These calculated values have been blurred a little, so none is exact

m-HfO2, Sc-Y pair (ScHf–YHf) by approximate HSE06 hybrid DFT (remark: the host may rearrange around Sc_Hf–Y_Hf(+1); the host may rearrange around Sc_Hf(+1)) => binding energy (positive if they attract) (Sc_Hf(+1) + Y_Hf(0) → Sc_Hf–Y_Hf(+1)) 1.57 eV
tetragonal ZrO2 in P42/nmc, Na hopping between interstitial positions, q = +1 by approximate r2SCAN meta-GGA (remark: With this defect the whole of the smaller supercell can distort from the tetragonal structure, and fall in r2SCAN by 0.2 eV; The lowest form's or the saddle's largest moves, in the smaller cell and then in HSE06, add up to over 0.8 Å, so HSE06's value is less sure) => migration barrier (in all three dimensions) 3.2 eV